These calculated values have been blurred a little, so none is exact.

Approximate r2SCAN predicts the E_b (O(Se)× + Re(W)′ → (O(Se)–Re(W))′, positive = bound) for the O(Se)–Re(W) pair in 2H-tungsten(IV) selenide (remark: the donor level of Re_W is probably too deep) to be -0.3 eV.
If approximate HSE06 is used for the B(Si) defect in α-quartz silicon(IV) oxide, the resulting (+1/0) thermodynamic transition level above the valence band edge is 0.56 eV.
In this work, the segregation energy with respect to a bulk site for P for Si in plane 1 (site 3, with 1 Ti, 1 Ge and 2 Si as neighbours) at a contact of amorphous Ti0.50(Si,Ge)0.50 on Si0.5Ge0.5, sample 1 at the approximate r2SCAN (VASP, relaxed, force limit: 0.01) level is about -1.1 eV.
The approximate r2SCAN with HSE06 band edges electron Schottky barrier for AlGaAs2(001) with a tantalum nitride overlayer (remark: this method failed a lab check: a barrier's change between two contacts on one III–V crystal; this method failed a lab check: a barrier's change between two nitrides or other such compounds on Si or Ge) is 1.28 eV.
The predicted segregation energy from bulk Si for tellurium occupying Ge or Si lattice sites at the interface of Si0.5Ge0.5 on (001)-oriented silicon (areal density 0.84 × 10¹⁴ cm⁻²) (remark: the alloy is an ordered stand-in), using approximate r2SCAN, is 0.04 eV.
In approximate r2SCAN, the lowest total energy found for defects 3.23 Å apart minus that of the nearest pair in the +3 charge state associated with the F(N)–Sn(Ga) pair in wurtzite gallium mononitride is about -0.5 eV.
The approximate HSE06 number for the (-2/-3) thermodynamic transition level below the conduction band edge of the Ga(Al)–Va(Al) pair in wurtzite aluminium nitride (P63mc) (remark: Ga_Al–v_Al can rearrange into a lower defect) is about 2.90 eV.
The diffusion activation energy Q obtained with approximate r2SCAN for the Al–vacancy pair moving on the Ta sublattice in bcc elemental tantalum (Im-3m) is 3.07 eV.
With approximate r2SCAN, the E_b (Y(Hf)• + Y(Zr)• → (Y(Hf)–Y(Zr))••, positive = bound) for the Y(Hf)–Y(Zr) pair in monoclinic ordered Hf0.5Zr0.5O2 (Pc, ordered alloy phase) (remark: the host may rearrange around Y_Hf–Y_Zr(+2); the host may rearrange around Y_Hf(+1); the host may rearrange around Y_Zr(+1)) is -0.20 eV.
Here the energy difference ΔE (substitutional site in the 3rd Si atomic plane minus main interfacial site) for carbon occupying Ge or Si lattice sites at the interface of Si0.5Ge0.5 on (001)-oriented silicon (areal density 1.69 × 10¹⁴ cm⁻²) (remark: the alloy is an ordered stand-in) is given by approximate r2SCAN as 0.02 eV.
Evaluating the E_b (neutral defects, positive = bound) for Mg on Al's site next to interstitial Cu in α-Al2O3 (R-3c) (remark: Mg_Al–Cu_i can rearrange into a lower defect) with approximate HSE06 gives 7.8 eV.
We consider indium substituted for germanium or silicon at the interface of Ge grown on Si(001) (areal density 1.69 × 10¹⁴ cm⁻²), for which the approximate r2SCAN segregation energy from bulk Ge is 0.10 eV.
Approximate r2SCAN | In migration by the vacancy mechanism in Rh (Fm-3m, fcc, on Rh's site, paired with a vacancy of Rh) | highest transition-state energy among solute hops | about 0.89 eV
Modelling I-42d copper gallium sulfide (110)/Pnma yttrium orthoaluminate (100) with approximate r2SCAN+rVV10 with HSE06 band edges, one finds that the VBM of CuGaS2 relative to YAlO3 is about 2.8 eV.
